ML estimates for real and hypothetical materials:

1. tetragonal CuInSe₂ (110) with a cubic TiC (100) overlayer: ML-r2SCAN+rVV10 (remark: this method failed a lab check) work of separation per unit area 0.80 J/m²
2. MgZr₃C₂N₂ in P-4m2, #115: ML-r²SCAN shear modulus G 167 GPa
3. GeSb3O5 in Cmmm: ML-r²SCAN enthalpy of formation -1.17 eV per atom
4. Au₂B₅ in P4/mbm, #127: ML-r²SCAN plasma frequency 4.46 eV
5. Si₃As₄ in P-43m, #215, silicon-on-arsenic antisite defect: ML-r2SCAN with HSE06 band edges (remark: further charges may be stable) (0/+) CTL above the VBM 0.31 eV
6. Ag2SO3 in P21/c, C on O's site, in the growth that favours it most: ML-r2SCAN with HSE06 band edges (remark: further charges may be stable) formation energy for E_F in the middle of the band gap 5.01 eV
7. NbS3 in P21/c, F on S's site: ML-HSE06 (remark: further charges may be stable) (−/0) CTL above the VBM 0.73 eV
8. V3Cd on amorphous HfO2: ML-r²SCAN (remark: a learned potential made the glass) work of separation W_sep without relaxation 1.57 J/m²
9. Ir₂Pd₂Ca₅ in P-1, #2: ML-r²SCAN plasma frequency 2.30 eV
10. In₀.₂₅Al₀.₁₂₅Ga₀.₆₂₅As/AlAsP (18.75% P) heterojunction grown on AlAs₀.₆₂₅P₀.₃₇₅(110): ML-HSE06 + SOC (remark: this method failed a lab check) valence band step from the second layer to the first layer 0.77 eV
11. Au on GaSb(001): ML-r²SCAN γ_int 0.31 J/m²
12. La₂S₃ in R-3c, #167: ML-r²SCAN (remark: without LO-TO splitting) maximum zone-center phonon frequency (no LO-TO splitting) 293 cm-1
13. In₃AsS₆ in P-1, #2: ML-r2SCAN+rVV10 direction-averaged phonon thermal conductivity of the isotopically pure crystal at room temperature from the Boltzmann transport equation with r2SCAN 1.31 W m⁻¹ K⁻¹
14. BZrO₂N in Pc, #7: ML-r²SCAN shear modulus G 82 GPa
15. Hf₂ON₂ in P1, #1, lithium interstitial defect: an ML model of the study of a defect (r2SCAN, against HSE06's band edges) (remark: further charges may be stable) mid-gap defect formation energy in the most favourable chemical-potential limit 0.74 eV
16. GaCr3Se5 in C2/m, (001) surface, from the bulk band edges: ML-HSE06 VBM depth below vacuum 5.10 eV
17. Sr₂Ta₂O₇ in Fd-3m, #227, T = 300 K: ML-r²SCAN lattice thermal conductivity κ_pure of isotopically pure material 3.5 W m⁻¹ K⁻¹
18. Pd₃Sn contact on diamond (111): ML-r²SCAN γ_int 4.21 J/m²
19. AlCr₁₀Sn₂S₂₀ in I4/mmm, #139: ML-r2SCAN, quasi-harmonic to first order α_V/3 at room temperature (r2SCAN) 8.2 ppm/°C
20. Al₅Cd₆Ag₄Pd₂₄ in C2/m, #12, (101) surface plane: ML-BEEF-vdW, on RPBE's structures energy of adsorption E_ad of sulfur at the BEEF-vdW level -1.26 eV
21. a-Ge₅₂Te₂₀Se₃S₂₅ (at.%): ML-r2SCAN+rVV10 (remark: a learned potential made the glass) density ρ 4.63 g/cc
22. Mo host with Mn solute at T = 850 K: ML-r²SCAN grain-boundary segregation free energy ΔG_seg -0.37 eV
23. La₉Ti₆Ge₁₅PN₅ in P-3m1, #164: ML-r²SCAN enthalpy of formation -1.08 eV per atom
24. NaF (110) (rock salt structure) with a Cu (001) overlayer: ML-r2SCAN+rVV10 (remark: this method failed a lab check) interface separation energy 0.57 J/m²